# Approximate values from a learned model for possibly hypothetical materials

Task: estimate the ML-DFT-HSE06 result for the (100) surface of AuSe2BS4 (I-4) (from the bulk band edges).
Answer: ionisation energy 5.97 eV

Q: What does ML-DFT-r2SCAN give for Ce2N2Se(101) surface (I4/mmm) (from the bulk band edges)?
A: The ionisation energy is 4.54 eV.

Q: What does ML-DFT-HSE06 give for the (1-11) surface of Y7HfW7SiO32 (P1) (from the bulk band edges)?
A: The ionisation energy is 5.12 eV.

Task: estimate the ML-DFT-HSE06 result for ordered Mg0.8Zn1.2TeO(110) surface (I-4) (from the bulk band edges).
Answer: ionisation energy 5.70 eV

Task: estimate the ML-DFT-r2SCAN result for RbHSO4(012) surface (Pc) (from the bulk band edges).
Answer: ionisation energy 7.33 eV

Q: What does ML-DFT-HSE06 give for the (010) surface of ZrAs2O7 (P21/c) (from the bulk band edges)?
A: The ionisation energy is 10.01 eV.

Task: estimate the ML-DFT-HSE06 result for the (11-1) surface of TeSe2 (C2/m) (from the bulk band edges).
Answer: ionisation energy 5.32 eV

Q: What does ML-DFT-r2SCAN give for SrZr(BO3)2(01-12) surface (R-3c) (from the bulk band edges)?
A: The ionisation energy is 7.49 eV.

Task: estimate the ML-DFT-r2SCAN result for Na2(O2)Cl(10-1) surface (C2/m) (from the bulk band edges).
Answer: ionisation energy 4.71 eV

Q: What does ML-DFT-r2SCAN give for Ba2CaTeO6(221) surface (Fm-3m) (from the bulk band edges)?
A: The ionisation energy is 4.70 eV.

Q: What does ML-r2SCAN+rVV10 give for Hg2MgSe3(100) surface (Imm2) (from the bulk band edges)?
A: The ionisation energy is 5.84 eV.

Q: What does ML-r2SCAN+rVV10 give for CrInS3(02-21) surface (R-3) (from the bulk band edges)?
A: The ionisation energy is 6.34 eV.

Q: What does ML-DFT-HSE06 give for o-P2O5(100) surface (from the bulk band edges)?
A: The ionisation energy is 11.72 eV.

Task: estimate the ML-DFT-HSE06 result for MgBe7Si8P16(110) surface (P-4) (from the bulk band edges).
Answer: ionisation energy 5.91 eV

Task: estimate the ML-DFT-HSE06 result for the (001) surface of MgLu2O4 (Pnma) (from the bulk band edges).
Answer: ionisation energy 7.02 eV

Q: What does ML-DFT-r2SCAN give for KSc4I13(100) surface (I-4) (from the bulk band edges)?
A: The ionisation energy is 6.66 eV.